These calculated values have been blurred a little, so none is exact.

The entry for a Ho(10-10) (P6_3/mmc)/Ba3MgNb2O9(01-11) (P-3m1) Schottky contact (remark: this method failed a lab check: a barrier's change between two metals on one substrate; 4f levels left out) records the approximate r2SCAN+rVV10 with HSE06 band edges n-type Schottky barrier as about 0.0 eV.
For V3Ir on InGaAs2(110) (remark: this method failed its lab check), approximate r2SCAN with HSE06 band edges gives the n-type Schottky barrier as 0.0 eV.
Turning to a NbAu2(11-20) (P6/mmm)/Ca3Ti2O7(100) (Cmc2_1) Schottky contact (remark: this method failed a lab check: a barrier's change between two metals on one substrate), the approximate r2SCAN+rVV10 with HSE06 band edges n-type Schottky barrier amounts to 0.79 eV.
The table lists the approximate r2SCAN+rVV10 with HSE06 band edges n-type Schottky barrier for Fm-3m Al(100) on Fd-3m ZnGa2O4(110) (remark: this method failed a lab check: a barrier's change between two metals on one substrate) as 0.1 eV.
Density functional theory with approximate r2SCAN+rVV10 with HSE06 band edges puts the n-type Schottky barrier for a Ta2N(10-10) (P-31m)/Ca2Ga2O5(010) (Ima2) Schottky contact (remark: this method failed a lab check: a barrier's change between two metals on one substrate) at about 0.4 eV.
The n-type Schottky barrier that approximate r2SCAN with HSE06 band edges assigns to the ZnO(000-1)–ScPd interface (remark: this method failed its lab check) is -0.08 eV.
The n-type Schottky barrier that approximate r2SCAN+rVV10 with HSE06 band edges assigns to monolayer phosphorene on Sn(101) (remark: this method failed a lab check: a barrier's change between two contacts, against spectra) is about 0.0 eV.
Density functional theory with approximate r2SCAN+rVV10 with HSE06 band edges puts the n-type Schottky barrier for Fm-3m Cu(100) on Ia-3 Y2O3(110) (remark: this method failed a lab check: a barrier's change between two metals on one substrate) at about 1.9 eV.
For the AlN(10-10)–Ta2C interface (remark: this method failed its lab check), the n-type Schottky barrier expected from approximate r2SCAN with HSE06 band edges is 2.0 eV.
The approximate r2SCAN with HSE06 band edges prediction for the n-type Schottky barrier of the Si(001)–ReSi interface, with segregated S (remark: this method failed its lab check) is about 0.2 eV.
Based on approximate r2SCAN+rVV10 with HSE06 band edges, the n-type Schottky barrier for an Ir(111)/CaF2(110) stack is estimated at about 5.3 eV.
Within the approximate r2SCAN with HSE06 band edges approximation, the n-type Schottky barrier for the CdSe(0001)–RhSi interface (remark: this method failed a lab check: a barrier's change between two contacts on one III–V crystal; this method failed a lab check: a barrier's change between two nitrides or other such compounds on Si or Ge) takes the value about -0.44 eV.
